ML estimates for materials that may not exist (not first-principles results):

1. Ag₂Ba₃La₃O₁₂ [C2/c, no. 15]: ML-HSE06 hybrid DFT refractive index 2.4